Approximate values from a learned model (not calculations)

Q: What does ML-r²SCAN+rVV10 shifted to the HSE06 gap give for SrNaCuTe2Ba (Cmcm)?
A: The optical constant n at 589 nm is 2.91.